Approximate values: calculated results with some random noise added.

For reference, the approximate r2SCAN GB segregation free energy for Mn in Co at 400 K is -0.41 eV.
The value we adopt for the approximate r2SCAN GB segregation free energy of the Rh(Al) alloy at 500 K is about -0.3 eV.
Next is Hg dissolved in Co (hcp) at 500 K, where approximate r2SCAN puts the GB segregation free energy at -0.3 eV.
If approximate r2SCAN is used for the Cu(Sn) alloy at 650 K, the resulting GB segregation free energy is -0.7 eV.
The approximate r2SCAN GB segregation free energy for Cu in Ru at 700 K is about -0.5 eV.
Based on approximate r2SCAN, the GB segregation free energy for the Ag(Pt) alloy at 450 K is estimated at about 0.0 eV.
If approximate r2SCAN is used for the Pt(Ti) alloy at 500 K, the resulting GB segregation free energy is -0.2 eV.
Note on F in hcp Co at 550 K: GB segregation free energy with approximate r2SCAN is about -0.48 eV.
For the GB segregation free energy of the Cu(Ge) alloy at 750 K, approximate r2SCAN yields -0.52 eV.
